A fitted model's guesses for known or invented materials.

With ML-r2SCAN, we obtain for the neutral Cu vacancy in Al3CuIn5 (P6_3/mcm, #193) (Cu-rich regime) a defect formation energy of 0.1 eV.
With ML-r2SCAN, we obtain for a neutral Ge vacancy in Pd20GeB14 (Fm-3m) (Ge-rich) a defect formation energy of 0.4 eV.
Calculations on the neutral Cs vacancy in SnCs4Ge8 (I4mm, #107) (Cs-rich regime) with ML-r2SCAN yield a defect formation energy of 2.3 eV.
Calculations on a neutral O vacancy in Y3ScO6 (R-3) (O-rich) with ML-r2SCAN yield a defect formation energy of 7.0 eV.
Calculations on the neutral Zr vacancy in Sn3ZrPr4O14 (Pca2_1, #29) (Zr-rich regime) with ML-r2SCAN yield a defect formation energy of 16.0 eV.
Calculations on a neutral Te vacancy in GdTbTe3 (R3m) (Te-rich) with ML-r²SCAN+rVV10 yield a defect formation energy of 3.6 eV.
With ML-r2SCAN, we obtain for the neutral Ti vacancy in V2Mn2Ti2LaS9 (Cm, #8) (Ti-rich regime) a defect formation energy of 3.4 eV.
Calculations on a neutral N vacancy in Al5N6 (P63/mcm) (N-rich) with ML-r2SCAN yield a defect formation energy of -0.5 eV.
Calculations on the neutral Ni vacancy in PdNi2Nb9S18 (R3m, #160) (Ni-rich regime) with ML-r2SCAN yield a defect formation energy of 0.7 eV.
Calculations on a neutral Si vacancy in Ca3Ga2Si4 (C2/m) (Si-rich) with ML-r2SCAN yield a defect formation energy of 0.8 eV.
Calculations on a neutral Co vacancy in LaCuCo (P-62m) (Co-rich) with ML-r2SCAN yield a defect formation energy of 0.2 eV.
Calculations on the neutral O vacancy in Rh5Ca8Ge7O28 (P1, #1) (O-rich regime) with ML-r²SCAN+U yield a defect formation energy of 3.1 eV.
Calculations on a neutral Ca vacancy in CaZnGe (P4/nmm) (Ca-rich) with ML-r2SCAN yield a defect formation energy of 2.4 eV.
Calculations on the neutral Sr vacancy in Sr5GeP2 (P2_1/c, #14) (Sr-rich regime) with ML-r²SCAN+rVV10 yield a defect formation energy of 2.4 eV.
With ML-r2SCAN, we obtain for the neutral O vacancy in Bi2Cd2O2Se3 (C2/m, #12) (O-rich regime) a defect formation energy of 3.3 eV.
Calculations on the neutral Mg vacancy in Au3Ag3Mg10 (P-62m, #189) (Mg-rich regime) with ML-r2SCAN yield a defect formation energy of 0.9 eV.